A fitted model's guesses (not calculations).

Task: estimate the ML-r²SCAN+rVV10 result for Tl2Pb2USe6 [C2/m, #12].
Answer: energy of the next conduction band above the lowest one 0.13 eV

Q: What does ML-r²SCAN+rVV10 give for RbGe2Cl5 [I4/mcm]?
A: The energy of the next conduction band above the lowest one is 0.22 eV.